## GeS(100) on XeIF₇(112)
ML-r2SCAN+rVV10 with HSE06 band edges results
conduction band step from XeIF₇ to GeS: 0.4 eV

## rhombohedral Zr₉Ti₃In₃Ag (space group R3̄m, No. 166)
ML-DFT (r2SCAN) results
resistivity–mean free path product along the best axis: 24 ×10⁻¹⁶ Ω m²

## trigonal Pt₂ScO₆ (space group P3̄1m, No. 162)
ML-DFT (r2SCAN) results
universal anisotropy index A^U: 0.5

## hexagonal TiLa (space group P6₃/mmc, No. 194)
ML-DFT (r2SCAN) results
spectral reflectance R(λ) at 450 nm: 64 %

## P-1 HfZrO4(001) [baddeleyite (001)] on R-3m CaCN2(11-20), fit 2
ML-r2SCAN+rVV10 results
interfacial dipole shift: 1.6 eV

## tetragonal AlRh₂Zn (space group I4̄m2, No. 119)
ML-DFT (r2SCAN) results
second-order elastic constant C66: 100 GPa

## triclinic C₆H₇N₃OS (space group P1̄, No. 2)
ML-r2SCAN+rVV10 shifted to the HSE06 gap results
birefringence Δn at long wavelengths: 0.4

## TaCo9Ge2 (space group P4/mmm)
ML-DFT (r2SCAN) results
imaginary part of the interband dielectric function at 2 eV: 26